{"formula": "Lu5Sn3", "sg": "P63/mcm", "xc": "ML-DFT (r2SCAN)", "plasma frequency [eV]": 1.97}
{"formula": "P212121 KAs(010) on Ibam Ba2ZnSb2(110), fit 2", "xc": "ML-r2SCAN+rVV10 with HSE06 band edges", "valence offset (film less substrate) [eV]": -0.38}
{"formula": "AuAl₂/Ga₂AsSb(001)", "xc": "ML-r2SCAN with HSE06 band edges", "remark": "this method failed a lab check", "electron barrier [eV]": 0.16}
{"formula": "orthorhombic Na₃Nd₅Sn₄Se₁₀", "sg": "#74", "xc": "ML-DFT (r2SCAN)", "formation energy [eV per atom]": -1.52}
{"formula": "monoclinic NaCe₂OsBr₇O₂", "sg": "#12", "xc": "ML-r2SCAN+rVV10", "hole mass [m_e]": 8.6}
{"formula": "orthorhombic ordered ZnSe₀.₇₅Te₀.₂₅", "sg": "#31", "xc": "ML-HSEsol", "remark": "without LO-TO splitting", "highest zone-center phonon [cm⁻¹]": 230}
{"formula": "amorphous As34S61Se5", "xc": "ML-r2SCAN with HSE06's shift", "remark": "a learned potential made the glass; this method failed a lab check", "estimated Tauc gap [eV]": 2.06}
{"formula": "monoclinic CaCu₃Sn₄O₁₂", "sg": "#12", "xc": "ML-hybrid DFT (HSE06)", "estimated band gap [eV]": 3.38}